Surrogate-model predictions for materials that may not exist (not calculations)

Calculations on the a-SiO<sub>2</sub>/a-HfO<sub>2</sub> heterostructure with a ternary oxide interlayer of 50 cation% Dy and 50 cation% Rb with ML-DFT (r2SCAN) (remark: a learned potential made the glass; this method failed a lab check; the HfO2 is largely crystalline) yield a V<sub>t</sub> shift of -1.199 V.

With ML-DFT (r2SCAN), we obtain for a-Si<sub>27.5</sub>Mg<sub>8.7</sub>O<sub>63.8</sub> (remark: a learned potential made the glass) a per-atom formation energy of -2.91 eV atom⁻¹.

Calculations on the (10-2) surface of Sr<sub>5</sub>K<sub>2</sub>F<sub>12</sub> (space group P1) with ML-r2SCAN+rVV10 yield a surface energy per unit area of 0.55 J/m².

Calculations on CuYCaSe<sub>2</sub>S (space group Cmcm) with ML-DFT (r2SCAN) yield an optical dielectric constant calculated with r2SCAN of 6.96.

Calculations on the (10-10) surface of GeS<sub>2</sub> (space group P3<sub>1</sub>21) with ML-DFT (r2SCAN) yield an ionization potential (IP) of 6.29 eV.

With ML-r2SCAN+U, with HSE06's ε∞, we obtain for NbSnSbO6 (space group P42nm) a total (electronic + ionic) dielectric constant of 26.6.

With ML-r2SCAN+rVV10, we obtain for a-Zr<sub>29.3</sub>Ge<sub>4</sub>O<sub>66.7</sub> (remark: a learned potential made the glass) an energy of formation ΔE<sub>f</sub> of -3.44 eV atom⁻¹.

Calculations on NaTaO3/KTa0.75Nb0.25O3 on PbHfO3(001) with an ML model of a dielectric-dependent hybrid with spin–orbit coupling (remark: this method failed a lab check) yield an electron barrier from the first layer into the second layer of -0.51 eV.

Calculations on the (112) surface of Sn<sub>4</sub>RhRu (space group I4/mmm) with ML-DFT (r2SCAN) yield a work function of 4.39 eV.

With ML-DFT (r2SCAN), we obtain for GaMn<sub>3</sub>Cr<sub>2</sub> (space group P4/mmm) a heat of formation of -0.10 eV atom⁻¹.

Calculations on Mg<sub>Y</sub> in YRbS<sub>2</sub> (space group R-3m) with ML-hybrid DFT (HSE06) (remark: further charges may be stable) yield a (-/0) CTL above the VBM of 0.54 eV.

Calculations on the (11-22) surface of Bi<sub>3</sub>Nb<sub>2</sub>La<sub>3</sub> (space group P6<sub>3</sub>/mcm) with ML-r2SCAN+rVV10 yield a surface energy per unit area of 1.05 J/m².

Calculations on Li<sub>Nb</sub> in ordered LiTa<sub>0.5</sub>Nb<sub>0.5</sub>O<sub>3</sub> (space group R3) with ML-hybrid DFT (HSE06) (remark: further charges may be stable) yield a (0/+) CTL above the VBM of 1.73 eV.

With ML-DFT (r2SCAN), we obtain for Zr4InFe4Ge (space group P4) a plasma frequency of 2.05 eV.

Calculations on Pm-3m SrMnO3(111) on P-3m1 SnSe2(0001) with ML-r2SCAN+rVV10 with HSE06 band edges yield a hole barrier from the film into the substrate of -0.22 eV.

With ML-r2SCAN+rVV10, we obtain for amorphous AlC alloy (atomic ratio Al:C = 82:18, 2.324 g/cc) (remark: a learned potential made the glass) an energy of formation ΔE<sub>f</sub> of 0.18 eV atom⁻¹.

With ML-HSE06 with spin–orbit coupling, we obtain for the junction between In<sub>0.4375</sub>Ga<sub>0.5625</sub>As and In<sub>0.875</sub>Al<sub>0.125</sub>As<sub>0.875</sub>Sb<sub>0.125</sub> on InP(001) (remark: this method failed a lab check) an electron barrier from the first layer into the second layer of -0.01 eV.

With ML-hybrid DFT (HSE06), we obtain for AgCdO2 (space group C2/m) a high-frequency relative permittivity of 7.94.

With ML-r2SCAN+rVV10 with HSE06 band edges, we obtain for Os (0001) on Li<sub>2</sub>O (111) an electron barrier height of 5.40 eV.

Calculations on the (310) surface of ZnRuTa (space group Cmcm) with ML-BEEF-vdW, on RPBE's structures yield an O adsorption energy (BEEF-vdW) of -1.80 eV.

Calculations on a-Zr<sub>31.7</sub>Sr<sub>2.4</sub>O<sub>65.9</sub> with ML-r2SCAN+rVV10 (remark: a learned potential made the glass) yield a Young's modulus of 131 GPa.

With ML-DFT (r2SCAN), we obtain for Lu6Te2S (space group P21/c) a bulk modulus of 63 GPa.

Calculations on the junction between GaAs and GaP on GaAs<sub>0.25</sub>P<sub>0.75</sub>(001) with ML-HSE06 with spin–orbit coupling (remark: this method failed a lab check) yield a hole barrier from the first layer into the second layer of 0.63 eV.

Calculations on Co<sub>5</sub>Fe<sub>2</sub>Mg<sub>6</sub>Hf<sub>6</sub>Y<sub>8</sub> (space group P-62m) with ML-DFT (r2SCAN) yield a predicted bandgap of 0.00 eV.